Task: estimate the ML-r2SCAN+rVV10 with HSE06 band edges result for cubic Rb$_2$Te(110) covered by tetragonal W$_5$Si$_3$(101) (remark: this method failed a lab check).
Answer: electron barrier 0.50 eV